Within ML-r2SCAN with HSE06's shift, a-Si₈Sb₂₈Se₆₄ (remark: a learned potential made the glass; this method failed a lab check) is found to have an estimated optical band gap Eg from the Tauc plot of 1.58 eV. Within ML-r2SCAN with HSE06's shift, amorphous Si64Ti36 oxynitride with 21% N (remark: a learned potential made the glass; this method failed a lab check) is found to have an estimated optical band gap Eg from the Tauc plot of 3.78 eV. amorphous 89HfO₂·11ZrO₂ was studied in ML-r2SCAN with HSE06's shift (remark: a learned potential made the glass; this method failed a lab check), where its estimated optical band gap Eg from the Tauc plot equals 5.37 eV. amorphous 56.3TiO₂·21.1Ga₂O₃·19.7Bi₂O₃·2.8MgO was studied in ML-r2SCAN with HSE06's shift (remark: a learned potential made the glass; this method failed a lab check), where its estimated optical band gap Eg from the Tauc plot equals 3.83 eV. amorphous Ti46Al38Hf16 oxide was studied in ML-r2SCAN with HSE06's shift (remark: a learned potential made the glass; this method failed a lab check), where its estimated optical band gap Eg from the Tauc plot equals 4.21 eV. Within ML-r2SCAN with HSE06's shift, a-Si₄₄S₅₆ (remark: a learned potential made the glass; this method failed a lab check) is found to have an estimated optical band gap Eg from the Tauc plot of 2.64 eV. Within ML-r2SCAN with HSE06's shift, amorphous Li43B31Sr26 oxide (remark: a learned potential made the glass; this method failed a lab check) is found to have an estimated optical band gap Eg from the Tauc plot of 5.65 eV. Within ML-r2SCAN with HSE06's shift, a-Zr₀.₆₉Ba₀.₃₁O₀.₅₀₅N₀.₇₉ (remark: a learned potential made the glass; this method failed a lab check) is found to have an estimated optical band gap Eg from the Tauc plot of 2.78 eV. amorphous 62.1WO₃·24.8P₂O₅·13.1Na₂O was studied in ML-r2SCAN with HSE06's shift (remark: a learned potential made the glass; this method failed a lab check), where its estimated optical band gap Eg from the Tauc plot equals 4.29 eV. Within ML-r2SCAN with HSE06's shift, amorphous 70.1SiO₂·29.9Y₂O₃ (remark: a learned potential made the glass; this method failed a lab check) is found to have an estimated optical band gap Eg from the Tauc plot of 6.36 eV. amorphous Ta59Zn22P19 oxide was studied in ML-r2SCAN with HSE06's shift (remark: a learned potential made the glass; this method failed a lab check), where its estimated optical band gap Eg from the Tauc plot equals 4.84 eV. Within ML-r2SCAN with HSE06's shift, amorphous 55.1HfO₂·25.5ZrO₂·17.3TiO₂·2Al₂O₃ (remark: a learned potential made the glass; this method failed a lab check) is found to have an estimated optical band gap Eg from the Tauc plot of 4.38 eV.